* fcc Pt(110)/zinc-blende AlSb(110) stack: ML-r²SCAN+rVV10 with HSE06 band edges (remark: this method failed a lab check) n-type barrier height 1.02 eV
* tetragonal Ru2ReB2 (111) surface (P4/mbm, #127): ML-r²SCAN E_surf 2.62 J m⁻²
* monoclinic ReSnBiF11 (010) surface (Pc, #7): ML-r²SCAN IP 7.56 eV
* orthorhombic Al6ZnCd6IrPd4 (Pmma, #51): ML-r²SCAN formation energy from the elements -0.46 eV/atom